| Formula | Symmetry | Case | Method | Remark | Result |
|---|---|---|---|---|---|
| Sr2Sc2Ta2SnO11 | P-1 | - | ML-r2SCAN | - | mean lattice thermal conductivity with one isotope of each element at 300 K by the Boltzmann equation in r2SCAN 2.25 W/(m K) |
| junction between AlSb0.4375As0.5625 and Al0.5In0.5As grown on InP(001) | - | - | ML-HSE06 + spin-orbit coupling | this method failed a lab check | hole barrier from the first layer into the second 0.22 eV |
| Cd3Hf on amorphous HfO2 | - | - | ML-r2SCAN | a learned potential made the glass; this method failed a lab check | effective work function 3.57 eV |
| NaAl9Co7Si4 | Fd-3m | neutral Si vacancy, Si-rich | ML-r2SCAN | - | formation energy 2.17 eV |
| Mg3Ni3H2O12 | Cm | - | ML-r2SCAN+U | - | hole mass 4.8 m_e |
| (112)-oriented Pb2OBr2 surface | I4_1/amd | from the bulk band edges | ML-r2SCAN | - | ionization potential 6.25 eV |
| Sr2As2O7 | Pnma | - | ML-r2SCAN | - | electronic permittivity 2.83 |
| Sr3Ta2Pb2B8 | Pnnm | - | ML-r2SCAN | - | bulk modulus 83 GPa |
| SrZrN | Cm | - | ML-r2SCAN | - | bulk modulus 50.5 GPa |
| SnIrTe | P2_1 | Ir vacancy (VIr), at the allowed chemical potentials that minimize its formation energy | ML-r2SCAN with HSE06 band edges | further charges may be stable | formation energy with Fermi level in mid gap 1.99 eV |
| Ni3FeRu2 | P4/mmm | - | ML-r2SCAN | - | plasma frequency 4.75 eV |
| Y2ZnGe | Amm2 | - | ML-r2SCAN+rVV10 | - | plasma frequency 2.95 eV |